Estimates, from a fitted model

For each compound: ML-estimated melting temperature [K]; ML-estimated volume modulus [GPa]
Li3SbSe3 [P213]: 901, 24.7
K3PrBr6: 914, 14.1
CdTlI3: 634, 17.2
Ag8PbO6: 1042, 89
Zn2Si: 991, 77
CsSi2: 1036, 20.2
Eu4SiTe8: 1322, 34.6
CdCo2: 1257, 125
LiBrO3: 567, 30.4
MgIn2Te4: 1057, 26.2
K0.6Cs0.4Cl: 937, 17.1
CoCl3: 515, 23.1
Ba2Sn [Pnma, No. 62]: 1337, 21.7
PrSiS: 1743, 80
HfAl6S11: 1422, 60
ScK(PSe3)2: 1057, 20.7